Approximate values from a learned model for materials that may not exist:

Formula; Space group; Case; Functional; Remark; Result
AuSn on H-terminated diamond(111); -; -; ML-r²SCAN; -; areal energy density of the interface -0.5 J m⁻²
In2Te3 (diindium tritelluride); I4_1md; Rh at the In position; ML-r²SCAN+rVV10 with HSE06 band edges; further charges may be stable; acceptor ionization energy (0/−) 1.0 eV
InBO3 (indium orthoborate); R-3c; neutral vacant O site, O-rich limit; ML-HSE; -; E_form 5.8 eV
In(101)/K-terminated KMgF3(001) interface; -; -; ML-r²SCAN+rVV10; this method failed a lab check; W_sep 0.2 J m⁻²